Approximate values from a learned model (not first-principles results):

| formula | symmetry | theory | result |
|---|---|---|---|
| Na2CrO4 | Cmmm | ML-r²SCAN + spin-orbit coupling | valence spin splitting 0.00 meV |
| SrSiP2 | C2/c | ML-r2SCAN | electron polaron mass 0.59 m_e |
| LiFeSe<sub>2</sub> | No. 15 | ML-r²SCAN+rVV10 | vibrational free energy (298 K) -25 meV/atom |
| C<sub>8</sub>F<sub>16</sub>O<sub>2</sub>NiAu<sub>2</sub> | No. 15 | ML-r²SCAN + spin-orbit coupling | conduction spin splitting 0.0 meV |
| Sc<sub>3</sub>Zn<sub>4</sub>Ga<sub>2</sub> | No. 12 | ML-r2SCAN | permittivity at 633 nm (ε1) -2.8 |
| Ta<sub>3</sub>AlW<sub>2</sub> | No. 83 | ML-r2SCAN | reflectance (450 nm) 53.2 % |
| C14H16N14Zn | C2/m | ML-r²SCAN+rVV10 | elastic constant (C66) 7.8 GPa |
| B<sub>3</sub>VO<sub>5</sub>(OH)<sub>3</sub> | No. 11 | ML-r²SCAN+U and HSE06 | highest polar longitudinal frequency 3745 cm-1 |